According to ML-DFT-r2SCAN, In23Y6 (Fm-3m, no. 225) has an interband ε2 (1.5 eV) of 41.6.